Ra2Pt (R3m) was studied in ML-r²SCAN, from the Fermi surface, where its direction-averaged plasma frequency equals 2.23 eV.
V5Sb15Te6 (P63/mcm) was studied in ML-r²SCAN+rVV10, where its plasma frequency ω_p equals 1.18 eV.
Fr2MnRh3Se8 (Fd-3m) was studied in ML-DFT (r2SCAN), where its plasma frequency ω_p equals 1.27 eV.
Hg2Cd3Se5 (R-3m) was studied in ML-r²SCAN+rVV10, where its plasma frequency ω_p equals 1.65 eV.
Co7Ir (Fm-3m) was studied in ML-DFT (r2SCAN), where its plasma frequency ω_p equals 5.72 eV.
Within ML-DFT (r2SCAN), SrCu2Al2 (I4/mmm) is found to have a plasma frequency ω_p of 5.97 eV.
Sr3Ca3La4Fe2Sn2 (P-62m) was studied in ML-DFT (r2SCAN), where its plasma frequency ω_p equals 1.29 eV.
Within ML-r²SCAN+rVV10, ScSiBi4 (P-3) is found to have a plasma frequency ω_p of 3.39 eV.
Within ML-DFT (r2SCAN), ZrCu7In5 (Imm2) is found to have a plasma frequency ω_p of 4.17 eV.
Within ML-DFT (r2SCAN), CrVO4 (I41md) is found to have a plasma frequency ω_p of 0.64 eV.
Within ML-DFT (r2SCAN), ZrIrGe (Pnma) is found to have a ħω_p (r²SCAN) of 2.98 eV.
Hf5Ru4Al (P4/mmm) was studied in ML-DFT (r2SCAN), where its plasma frequency ω_p equals 2.91 eV.